Estimates, from a fitted model

ML-estimated fundamental band gap [eV]:
Sr2ZnCo2(SeO)2, 1.3
ZnIn1.9Al0.1Te4, 1.5
Ba2Mn0.96Ga0.04Ag1.86Se2O2, 1.2
TaRbK2S4, 3.3
Ca0.06Ba0.94ZnSO, 3.8
Ba0.08Sr5.92Sc4B14O33, 5.7
HgMnO4Zn2, 2.0
In8.99As0.01AgTe14, 0.75
Ca3Sm2O7, 4.9
ZnKPS4, 3.6
CsEr0.2Sc0.8O2, 4.8
RbInTe2O6, 3.9
Zn0.8Mn0.2S, 3.5
RbPbBr0.45Cl2.55, 3.1
Cmc21 GaY3Se6, 2.1
ZnGeAlN3, 3.8
CsPbI0.35Br2.65, 2.3
Mo2CeCaO9, 2.9
I4/mcm TlIn0.97Al0.03Te2, 0.76
LaCsSe2, 3.2
Er2K3Br9, 4.9
Al0.1296B0.0054Ga0.365In0.5P, 2.0
GaAs2, 0.9
CsPbI1.5Cl1.5, 2.2